Calculated results with some random noise added

At the approximate DFT-HSE06 level, the complex formed by a vacant O site and a Sc-on-Hf substitution in HfO2 (hafnium dioxide) (Pca21) shows an acceptor ionization energy (−/0) of 4.3 eV.
According to approximate DFT-HSE06, As on Si's site next to Mg on Si's site in α-quartz SiO2 (P3221) (remark: the host may rearrange around As_Si–Mg_Si(+2); the host may rearrange around Mg_Si(+1); a lower state of Mg_Si(+1) may be missing) has a pair binding energy ((As_Si–Mg_Si)^2+ formed from As_Si^+ + Mg_Si^+, positive = bound) of 0.12 eV.
At the approximate DFT-HSE06 level, C on Al's site next to N on O's site in α-Al2O3 (R-3c) (remark: C_Al–N_O(+4) has rearranged away from the named sites) shows a trap level Et − Ev (0/4+) of 1.61 eV.
At the approximate DFT-HSE06 level, the complex formed by a Si interstitial and a substitutional B dopant in Si (elemental silicon) shows a pair binding energy ((B_Si–Si_i)^- formed from B_Si^- + Si_i^0, positive = bound) of 0.83 eV.
According to approximate DFT-HSE06, the complex formed by a Ta-on-Hf substitution and a La-on-Hf substitution in HfZrO4 (hafnium zirconate) (Pc) (an ordered alloy) (remark: some electrons of La_Hf–Ta_Hf(-3) may be the host's own; some electrons of La_Hf–Ta_Hf(-4) may be the host's own) has a trap level Et − Ev (4−/3−) of 4.88 eV.
At the approximate DFT-HSE06 level, the complex formed by H at an interstitial site and a Be-on-Ga substitution in GaAs (gallium(III) arsenide) shows a pair binding energy (Fermi energy at the conduction band edge, positive = bound) of -0.07 eV.
According to approximate DFT-HSE06, the complex formed by a vacant C site and a P-on-Si substitution in 4H-carborundum (P63mc) has a trap level Et − Ev (0/+) of 2.43 eV.
According to approximate DFT-HSE06, the complex formed by a Te-on-As substitution and a Be-on-Al substitution in AlAs (aluminium arsenide) has a pair binding energy (Fermi energy at mid-gap, positive = bound) of 0.45 eV.
According to approximate DFT-HSE06, Ta migration by the interstitial mechanism in InP (F-43m) (zinc-blende, charge +4, unpaired electrons: 1) has an energy barrier for three-dimensional migration of 1.84 eV.
According to approximate DFT-r2SCAN, diffusion of Ti-site Ga via Ti vacancies in TiO2 (titania) (I41/amd) (anatase, q = -5) (remark: The guest and the vacancy have formal charges of one sign, so they may repel, and be kept together only by the definition) has an Em along [0 1 0] of 2.65 eV.
At the approximate DFT-HSE06 level, the complex formed by a S-on-O substitution and a Ge-on-Ga substitution in β-gallia (remark: Ge_Ga–S_O(+5) may not be converged; the host may rearrange around Ge_Ga–S_O(+5); S_O(+4) may not be converged; the host may rearrange around S_O(+4)) shows a pair binding energy (Fermi level at the host's own trapped hole's level, positive = bound) of -1.59 eV.
According to approximate DFT-HSE06, Cl migration by the interstitial mechanism in ZnTe (F-43m) (zinc-blende, charge +1) (remark: The final single points moved r2SCAN's barrier by -0.15 eV, so it depends on the k-points, or on which electronic state a run finds) has an energy barrier for three-dimensional migration of 0.41 eV.
At the approximate DFT-HSE06 level, the complex formed by a F interstitial and a F interstitial in fluorite calcium difluoride shows a pair binding energy ((F_i–F_i)^- formed from F_i^- + F_i^0, positive = bound) of -0.27 eV.
According to approximate DFT-HSE06, Li on Al's site next to Mg on Al's site in wurtzite AlN (P63mc) has a trap level Et − Ev (3−/2−) of 2.13 eV.
At the approximate DFT-HSE06 level, Mg on Ga's site next to Sc on Ga's site in wurtzite GaN (P63mc) shows a pair binding energy ((Mg_Ga–Sc_Ga)^- formed from Mg_Ga^- + Sc_Ga^0, positive = bound) of 0.07 eV.
According to approximate DFT-r2SCAN, diffusion of interstitial Mn in InGaZnO4 (indium gallium zinc oxide) (P2/m) (ordered crystalline, q = +2, unpaired electrons: 5) (remark: In r2SCAN a form with the displaced host atom further from the guest, or the host further rearranged, lies up to 0.4 eV below the lowest compact form) has an Em along [0 1 0] of 0.54 eV.
According to approximate DFT-HSE06, Y on La's site next to a vacancy of O in hexagonal La2O3 (P-3m1) has a pair binding energy ((Y_La–Va_O)^2+ formed from Y_La^0 + Va_O^2+, positive = bound) of 0.38 eV.
According to approximate DFT-HSE06, the complex formed by an Y-on-Hf substitution and a P-on-Si substitution in HfSiO4 (hafnium orthosilicate) (I41/amd) (remark: some electrons of P_Si–Y_Hf(-4) may be the host's own; P_Si–Y_Hf(-4) may not be converged; some electrons of P_Si(-3) may be the host's own) has a pair binding energy ((P_Si–Y_Hf)^4- formed from P_Si^3- + Y_Hf^-, positive = bound) of -0.85 eV.
According to approximate DFT-HSE06, B on Mg's site next to Ga on Mg's site in MgO (Fm-3m) has a pair binding energy ((B_Mg–Ga_Mg)^2+ formed from B_Mg^+ + Ga_Mg^+, positive = bound) of -0.07 eV.
At the approximate DFT-HSE06 level, the complex formed by a Ti-on-Mo substitution and a P-on-S substitution in molybdenite (molybdenum(IV) sulfide) (P63/mmc) shows a trap level Et − Ev (2−/−) of 0.43 eV.
At the approximate DFT-HSE06 level, the complex formed by an O interstitial and H at an interstitial site in bixbyite indium sesquioxide (Ia-3) shows a pair binding energy (neutral defects, positive = bound) of 0.19 eV.
At the approximate DFT-HSE06 level, the complex formed by a vacant Si site and a Hf-on-Si substitution in β-trisilicon tetranitride (P63/m) (remark: Hf_Si–v_Si(0) can rearrange into a lower defect; the host may rearrange around Hf_Si–v_Si(0); Hf_Si–v_Si can rearrange into a lower defect; v_Si can rearrange into a lower defect) shows a pair binding energy (neutral defects, positive = bound) of 1.77 eV.